Estimates, from a fitted model

Columns: ML-estimated electron affinity [eV]; ML-estimated maximum zone-centre phonon frequency [wavenumbers]
NaCaSb 2.47 210
Zn₀.₇Sn₁.₃N₂ (No. 186) 4.57 690
In3SbAs4 4.30 220